ML estimates for real and hypothetical materials (not simulated directly)

We ran ML-r²SCAN shifted to the HSE06 gap on H₆PS₅I (Cc) and found that its Abbe number is 17.2. When Si₈H₆F₃NO (P1̄) is calculated with ML-r²SCAN+rVV10 shifted to the HSE06 gap, the Abbe number is 10.5. When RbMgAgBiF₁₂ (P6̄m2) is calculated with ML-r²SCAN shifted to the HSE06 gap, the Abbe number is 8.3. We ran ML-r²SCAN shifted to the HSE06 gap on NaVO₂(IO₃)₂ (P2₁/c) and found that its Abbe number is 21.6. When HoTiPbIO₅ (P4/nmm) is calculated with ML-r²SCAN shifted to the HSE06 gap, the Abbe number is 14.9. When Gd₂Mg₂ZnGeO₈ (Cmc2₁) is calculated with ML-r²SCAN shifted to the HSE06 gap, the Abbe number is 45.2. We ran ML-r²SCAN+U+rVV10 shifted to the HSE06 gap on NiFe2Cl6 (C2) and found that its Abbe number is 25.6. We ran ML-r²SCAN+U shifted to the HSE06 gap on Mn₈In₈Bi₇F₅₂ (Cmcm) and found that its Abbe number is 17.3. We ran ML-r²SCAN+rVV10 shifted to the HSE06 gap on (NH₄)₂SnP₄O₁₃ (P1̄) and found that its Abbe number is 73. When C₇H₁₀N₂O₂ (P1̄) is calculated with ML-r²SCAN+rVV10 shifted to the HSE06 gap, the Abbe number is 32.4. We ran ML-r²SCAN+rVV10 shifted to the HSE06 gap on Al6H4CaN4O2 (P212121) and found that its Abbe number is 39.1. We ran ML-r²SCAN+rVV10 with independent particles and HSE06's gap on Zn4Te3Se (P-4m2) and found that its Abbe number is 10.0.